Estimates, from a fitted model

For each compound: ML-estimated elastic modulus [GPa]; ML-estimated Debye temperature Θ_D [kelvin]; ML-estimated hardness [HV]
P21/c H12InC4N, 14.3 255 129
Co₁₉Ge₁₂, 202 408 707
AgTmTe3Pb, 49.7 160 121
Nb₂Co, 181 347 853
LaAl₀.₆₁Ni₄.₃₉, 154 364 598
Ta₀.₅₁Zr₀.₄₉C, 491 649 2499
Immm Sn4Fe2As, 116 276 334
Eu₉Nb₃SeO₂₃, 160 385 787
ZnCrNi, 173 402 344
Fe₄In₁₃, 117 276 336
Fe₃.₅Ge₀.₅O₀.₉₅, 149 350 667
NbNiCr, 240 421 942
KO₈, 19.8 239 126
B₂N₂O, 70 529 807
MgSb, 58 248 193
CN₄Nb₄Zr, 426 577 1725
Zr₂Y₂O₇, 233 582 1275
EuCu₃Ti₄O₁₂, 264 589 1072
RbZnAs₄Os₄, 109 237 686
B₆Ga, 282 847 2504
Ni₀.₉Pt₀.₁, 224 417 153
Li2BN, 135 788 654
HfAs2O7, 113 398 622
Mn₀.₃₅Mo₀.₆₅C, 411 651 1994
In₀.₃₈Ta₀.₆₂, 164 230 449
Ti₆GaGeSi₄, 236 571 1154
Ti3CuAs7H8, 65 302 327
RuSn₃, 112 251 370
K₃Pd₂₀, 127 274 185
NbGa7Ru2Rh2, 196 317 611
Gd₀.₈Sm₀.₂B₆, 227 618 1926
Fe₀.₈₇Mn₀.₁₃Cu, 152 364 282